Estimated by a model fitted to DFT

- wurtzite aluminum nitride in P6₃mc, No. 186, nearest-neighbor Y_Al–Na_Al pair: estimated HSE06 pairing energy (energy released on pairing) for Na_Al[1+] + Y_Al[0] -> (Na_Al–Y_Al)[1+] 0.22 eV
- β-silicon nitride in P6₃/m, No. 176, nearest-neighbor Zn_Si–Al_Si pair: ML-estimated HSE06 (remark: shallow levels aren't counted) (0/1−) charge transition level above the VBM 0.61 eV
- 4H-silicon carbide, nearest-neighbor Sb_Si–O_C pair: surrogate HSE06 (remark: shallow levels aren't counted) (2+/1+) charge transition level above the VBM 0.92 eV
- 2H-tungsten disulfide in P6₃/mmc, No. 194, nearest-neighbor Cl_S–Ca_W pair: ML-estimated HSE06 (remark: shallow levels aren't counted) (0/1−) charge transition level above the VBM 0.23 eV
- InP in F-43m, Hf migration by the interstitial mechanism, zinc-blende, charge +1: ML-estimated r²SCAN migration barrier 1.47 eV
- m-hafnium oxide, nearest-neighbor Li_Hf–Ba_Hf pair: ML-predicted HSE06 (remark: shallow levels aren't counted) (1−/3−) charge transition level above the VBM 1.96 eV
- beryllium oxide in P6₃mc, No. 186, Pt hopping between interstitial positions, wurtzite, neutral: estimated r²SCAN migration barrier 1.07 eV
- zinc-blende gallium phosphide, nearest-neighbor Fᵢ–La_Ga pair: ML-estimated HSE06 pairing energy (energy released on pairing) for Fermi energy at mid-gap 0.52 eV